# Surrogate-model predictions for real and hypothetical materials (not simulated directly)

formula  symmetry  case  theory  remark  result
NaCd(OH)3  P42bc  -  ML-r2SCAN  -  electron effective mass m* 0.42 mₑ
glassy silicon aluminum yttrium oxide (Si0.62Al0.21Y0.17O1.81)  -  -  an ML model of a learned potential  -  dens. 2.81 g cm⁻³
Au3Ga on amorphous ZrO2  -  -  ML-r2SCAN  a learned potential made the glass  unrelaxed W_ad 0.97 J/m^2
hexagonal potassium antimonide (0001) with a tetragonal barium triselenide (100) overlayer  -  -  ML-r2SCAN+rVV10  this method failed a lab check  interfacial work of separation 0.62 J/m^2
Y2ScN3  P63cm  -  ML-r2SCAN  -  average linear thermal expansivity at T = 300 K 7.5 ppm/K
Ca2ScI6  C2/m  -  ML-r2SCAN+U+rVV10  -  electron effective mass m* 1.68 mₑ
CaSiP2  P41212  Pd-for-Si substitution (Pd_Si)  an ML model of the study of a defect (r2SCAN, against HSE06's band edges)  further charges may be stable  defect formation energy (DFE) with E_F at the center of the band gap, under defect-favoring growth conditions 2.61 eV
Hf4Mg2Ta4Zn3C  R-3m  -  ML-r2SCAN, quasi-harmonic to first order  -  r²SCAN orientation-averaged coefficient of linear thermal expansion at 300 K 8.1 ppm/K
Ca5Y6Al  C2/m  -  ML-r2SCAN  -  predicted band gap 0.00 eV
rhodium monoarsenide contact on gallium phosphide (001)  -  -  ML-r2SCAN  -  γ_int 0.80 J/m^2
sodium contact on N-terminated diamond(001)  -  -  ML-r2SCAN with HSE06 band edges  this method failed a lab check  n-type barrier height 3.14 eV
CaBiO3  P21/c  Ca vacancy, in the growth that favours it most  ML-r2SCAN with HSE06 band edges  further charges may be stable  formation energy for E_F in the middle of the band gap 1.38 eV
V12C3N  P312  -  ML-r2SCAN  -  plasma frequency ω_p 2.03 eV
tetragonal Ba3In2O6(001) with an orthorhombic dicobalt silicide (100) overlayer  -  -  ML-r2SCAN+rVV10  this method failed a lab check  interfacial work of separation 1.89 J/m^2
FrAuCl4  C2/c  -  ML-r2SCAN+rVV10  -  modulus of rigidity 5.1 GPa
a-Si₀.₄₈Al₀.₄₇Ti₀.₀₅O₁.₇₇  -  -  ML-r2SCAN  a learned potential made the glass  predicted electronic band gap taking tail states into account 3.29 eV
ytterbium(III) sulfide (Yb2S3)  Fddd  -  ML-r2SCAN+rVV10  -  plasma frequency ω_p 0.52 eV
Rb6Ti3SiF19  P4/nmm  -  ML-r2SCAN+rVV10  -  predicted band gap 0.89 eV
CuHg2NiO4  P2/c  -  ML-r2SCAN  -  modulus of rigidity 24.0 GPa
SrPrInS4  Cmce  temperature: 300  ML-r2SCAN  -  isotopically pure average lattice thermal conductivity at 300 K (r2SCAN, BTE) 1.34 W/m·K
ScTaV12GeC10  F-43m  -  ML-r2SCAN  -  modulus of rigidity 129 GPa
Li3La5O8(OH)2  C2  -  ML-r2SCANh  without LO-TO splitting  top zone-centre optical mode 2969 cm-1
glassy Si20.2Al11.7Zr5.6B2.8O32.2N27.4  -  -  ML-r2SCAN+rVV10  a learned potential made the glass  dens. 3.27 g cm⁻³
TaSbAu8  C2/m  -  ML-r2SCAN+rVV10  -  predicted band gap 0.00 eV